Crystal & Method & Remark & Electron barrier [eV] \\
\hline
single-layer zirconium disulfide supported on PtTe & ML-r2SCAN+rVV10 with HSE06 band edges & this method failed a lab check & 0.3 \\